Rough figures, taken from calculations and perturbed at random.

The value we adopt for the approximate HSE06 migration barrier within the (0 0 1) plane of In migration by the interstitial mechanism in YOF (R-3m, rhombohedral, charge +1) is about 1.3 eV.
The approximate r2SCAN+rVV10 with HSE06 band edges number for the VBO (MoSe2 − ZrNBr) of ZrNBr/MoSe2 bilayer (remark: this method failed a lab check: barrier for holes) is about 1.7 eV.
The short answer is that the approximate r2SCAN E_mig along [0 0 1] for In_i diffusion in germanium(IV) oxide (P3121, trigonal, α-quartz, charge state +1) (remark: The lowest form's or the saddle's largest moves, in the smaller cell and then in HSE06, add up to over 0.8 Å, so HSE06's value is less sure) is about 0.5 eV.
For reference, the approximate r2SCAN formation energy of a vacancy for migration of the Sn_Ir–Va_Ir pair in iridium is about 1.66 eV.
For a system consisting of selenium occupying Ge or Si lattice sites at the interface of germanium on (110)-oriented silicon (2D concentration of 1.59×10¹⁴ atoms per cm²), the approximate HSE06 energy with respect to the main interfacial site when replacing Ge in the first atomic layer of germanium is about 0.0 eV.
The entry for tin incorporated in the film on the silicon site surrounded by 6 titanium and 2 silicon atoms (site 1) in sample 11 of silicon contacted with amorphous Ti0.50Si0.50 records the approximate r2SCAN (Ansatz, unrelaxed, k points: 4, spin orbit: False) electron SBH shift as 0.10 eV.
For the CBO (ZnTe − BaTe2) of a ZnTe(111)B/BaTe2(100) junction, approximate r2SCAN+rVV10 with HSE06 band edges yields 0.38 eV.
Density functional theory with approximate r2SCAN+rVV10 with HSE06 band edges puts the CBO (PbFI − WS2) for PbFI/WS2 bilayer at -0.41 eV.
Checked the approximate HSE06 metastable donor ionization energy (0/1+) for Si_Y–Va_Y in cubic yttrium sesquioxide (remark: the host may rearrange around Si_Y–v_Y(+1); the host may rearrange around Si_Y–v_Y(0)) and got 3.4 eV.
For Co_i diffusion in gallium mononitride (charge state +1, unpaired electrons: 2), the migration barrier ΔEm in all three dimensions (upper limit) at the approximate r2SCAN level of theory is about 1.55 eV.
The CBO (Se − AgGaS2) that approximate r2SCAN+rVV10 with HSE06 band edges assigns to a Se(10-10)/AgGaS2(110) junction is 0.2 eV.
Modelling silicon contacted by amorphous Ti0.33Si0.67 (sample 1) with Ga in place of Si at site 1 of plane 4 (4 neighboring Si atoms) with approximate r2SCAN (VASP, unrelaxed), one finds that the impurity segregation energy from the bulk is -0.2 eV.
Note that the approximate r2SCAN highest saddle-point energy for solute jumps for In migration by the vacancy mechanism in GaP (F-43m, zinc-blende, on Ga's site, paired with a vacancy of Ga, charge -3) (remark: The r2SCAN search in 216 sites also met a path whose top is at only about 2.1 eV) is about 1.92 eV.
The approximate r2SCAN+rVV10 with HSE06 band edges result for the CBO (SnS − GaSe) of SnS/GaSe bilayer is about 0.3 eV.
If approximate HSE06 + SOC is used for the MgSTe (18.75% Te)/CdS interface, strained to Zn0.0625Mg0.9375Se (001), the resulting CBO (CdS − MgS0.8125Te0.1875) is about -1.20 eV.
